Surrogate-model predictions

ML-r2SCAN+rVV10 predicts that a cubic BaNbO₃(100)/cubic RuSe₂(100) stack (remark: this method failed a lab check: work of separation) has an interfacial work of separation of 1.6 J m⁻².

ML-r2SCAN+rVV10 gives an antifluorite Na₂Te(111)/orthorhombic SrCaSn(001) stack an interfacial work of separation of 0.7 J m⁻².

ML-r2SCAN+rVV10 predicts that a tetragonal CoPt(100)/cubic SnTe(110) stack (remark: this method failed a lab check: work of separation) has an interfacial work of separation of 2.2 J m⁻².

ML-r2SCAN+rVV10 gives La(111) bonded to C-terminated antiperovskite-type Ti₃AlC(111) (remark: this method has passed no lab check, and failed one on pairs that react) an interfacial work of separation of 3 J m⁻².

ML-r2SCAN+rVV10 gives P63/mmc MoSe2(0001) on P63mc CdBr2(0001) [4H polytype] an interfacial work of separation of 0.2 J m⁻².

ML-r2SCAN+rVV10 gives a face-centered cubic Au(111)/tetragonal CuAlS₂(103) stack (remark: this method failed a lab check: work of separation) an interfacial work of separation of 1.1 J m⁻².

ML-r2SCAN+rVV10 predicts that a cubic ScPt(111)/antifluorite Rh₂P(111) stack has an interfacial work of separation of 2.9 J m⁻².

ML-r2SCAN+rVV10 predicts that a cubic ZrMo₂(110)/cubic Laves phase LuIr₂(110) stack has an interfacial work of separation of 6.2 J m⁻².

ML-r2SCAN+rVV10 gives an orthorhombic CrB(010)/orthorhombic CaAg(001) stack an interfacial work of separation of 2.2 J m⁻².

ML-r2SCAN+rVV10 gives a cubic Nb₃Sn(110)/rhombohedral B₆As(101̄1) stack (remark: this method failed a lab check: work of separation) an interfacial work of separation of 5.2 J m⁻².

ML-r2SCAN+rVV10 gives a tetragonal TeO₂(101)/cubic NaBr(100) stack an interfacial work of separation of 0.3 J m⁻².

ML-r2SCAN+rVV10 predicts that a B2 LiTl(110)/orthorhombic Cu₂SnTe₃(010) stack has an interfacial work of separation of 0.9 J m⁻².